Surrogate-model predictions

According to ML-estimated DFT-HSE06, the phosphorus-copper pair (P<sub>Hf</sub>–Cu<sub>i</sub>) in baddeleyite-type HfO<sub>2</sub> has a binding energy (positive if they attract) (between neutral defects) of 2.78 eV.

According to ML-DFT-HSE06, Li on Zn's site next to interstitial Fe in zinc-blende ZnSe (space group F-43m) (remark: shallow levels aren't counted) has a transition level below conduction band (+1/0) of 1.49 eV.

At the ML-estimated DFT-HSE06 level, antimony hopping between interstitial positions in diamond-cubic Ge (space group Fd-3m, No. 227) (q = +2) shows a migration barrier of 1.36 eV.

At the ML-predicted DFT-HSE06 level, C on S's site next to interstitial Na in 2H-WS2 (space group P63/mmc) shows a binding energy (positive if they attract) (between neutral defects) of 1.77 eV.